Surrogate-model predictions

Within ML-predicted hybrid DFT (HSE06), Ge on Si's site next to interstitial O in 3C-SiC (F-43m) is found to have a complex binding energy (energy cost of separating the pair) for Ge_Si× + Oᵢ• -> (Ge_Si-Oᵢ)• of -0.18 eV.

Within ML-estimated hybrid DFT (HSE06), Oᵢ-Liᵢ in α-quartz silicon(IV) oxide is found to have a complex binding energy (energy cost of separating the pair) for Liᵢ• + Oᵢ′ -> (Liᵢ-Oᵢ)× of 1.67 eV.